Machine-learning estimates, not calculations

Compound  Theory  Remark  Result
Zr3Al3C5 (0001) on top of ZnAl2O4 (111)  ML-r2SCAN+rVV10  this method failed a lab check: work of separation  work of separation per unit area 2.35 J m⁻²
P21/c MoO2(10-1) on Pm-3m ScPd3(110)  ML-r2SCAN+rVV10  -  work of separation per unit area 1.89 J m⁻²
In (001) on top of Mo (100)  ML-r2SCAN+rVV10  -  work of separation per unit area 3.53 J m⁻²
Ir2Si (010) on top of AgAuF4 (110)  ML-r2SCAN+rVV10  this method failed a lab check: work of separation  work of separation per unit area 1.6 J m⁻²
Ir3Ge7 (110) on top of Rh (110)  ML-r2SCAN+rVV10  -  work of separation per unit area 4.36 J m⁻²
MoC (11-20) on top of Mo5Si3 (100)  ML-r2SCAN+rVV10  -  work of separation per unit area 4.33 J m⁻²
BaPd (010) on top of RbF (100)  ML-r2SCAN+rVV10  this method failed a lab check: work of separation  work of separation per unit area 0.31 J m⁻²
MoP (10-11) on top of ZrSi2 (001)  ML-r2SCAN+rVV10  -  work of separation per unit area 3.16 J m⁻²
Li (100) on top of YB4 (001)  ML-r2SCAN+rVV10  -  work of separation per unit area 3.19 J m⁻²
AlO2H (100) on top of TlSbTe2 (01-12)  ML-r2SCAN+rVV10  -  work of separation per unit area 0.26 J m⁻²
Pt (111) on top of hexagonal NbN (10-10)  ML-r2SCAN+rVV10  -  work of separation per unit area 2.84 J m⁻²
Ag(111) on GaN(11−20) (wurtzite structure)  ML-r2SCAN+rVV10  this method failed its lab check  interface separation energy 1.2 J m⁻²
Fm-3m Pt(111) on P42/mnm TaO2(110)  ML-r2SCAN+rVV10  -  work of separation per unit area 2.32 J m⁻²
I4/mcm Hf2Si(211) on P-62m NaO(10-10)  ML-r2SCAN+rVV10  this method failed a lab check: work of separation  work of separation per unit area 3.32 J m⁻²
ZrTe (10-11) on top of tetragonal PbTiO3 (100)  ML-r2SCAN+rVV10  this method failed a lab check: work of separation  work of separation per unit area 2.12 J m⁻²
LaMg3 (110) on top of Cs2TeBr6 (100)  ML-r2SCAN+rVV10  this method failed a lab check: work of separation  work of separation per unit area 0.6 J m⁻²
SrO (001) (rock salt structure)–Ce (111) interface  ML-r2SCAN+rVV10  this method failed a lab check: a work of adhesion's change between two substrates  interface separation energy 1.11 J m⁻²
F-43m BeS(110) on Cmcm Sr3Sn2O7(100)  ML-r2SCAN+rVV10  -  work of separation per unit area 0.41 J m⁻²
Fm-3m Cu(110) on Fm-3m LaTe(100)  ML-r2SCAN+rVV10  -  work of separation per unit area 1.69 J m⁻²
Cmcm Nb2B3(010) on F-43m InAs(110)  ML-r2SCAN+rVV10  this method failed a lab check: work of separation  work of separation per unit area 2.58 J m⁻²
FePt (001) on top of W2B (001)  ML-r2SCAN+rVV10  -  work of separation per unit area 6.59 J m⁻²
FeAl3Si2 (001) on top of NiAs (10-10)  ML-r2SCAN+rVV10  -  work of separation per unit area 2.37 J m⁻²
HoN (100) on top of Sr3SiO (100)  ML-r2SCAN+rVV10  -  work of separation per unit area 0.83 J m⁻²
tetragonal HfO2 (100) on top of P (010)  ML-r2SCAN+rVV10  -  work of separation per unit area 0.41 J m⁻²
Y2BiO2 (103) on top of Ir3Si4 (100)  ML-r2SCAN+rVV10  -  work of separation per unit area 1.9 J m⁻²
P63/mmc Pt2B(0001) on Fd-3m C(110)  ML-r2SCAN+rVV10  this method failed a lab check: work of separation  work of separation per unit area 3.38 J m⁻²
NdB6 (111) on top of MoN (11-20)  ML-r2SCAN+rVV10  -  work of separation per unit area 2.75 J m⁻²
ZrGe (110) on top of SmRh (110)  ML-r2SCAN+rVV10  -  work of separation per unit area 2.49 J m⁻²
HfRu (110) on top of LaGaO3 (100)  ML-r2SCAN+rVV10  this method failed a lab check: work of separation  work of separation per unit area 2.77 J m⁻²
Pm-3m SrTl(100) on P63/mmc BaAgSb(10-10)  ML-r2SCAN+rVV10  this method failed a lab check: work of separation  work of separation per unit area 0.94 J m⁻²
Zr2Si (001) on top of V3B4 (112)  ML-r2SCAN+rVV10  -  work of separation per unit area 4.24 J m⁻²
P41212 TeO2(101) on P42/mnm NiF2(100)  ML-r2SCAN+rVV10  -  work of separation per unit area 0.55 J m⁻²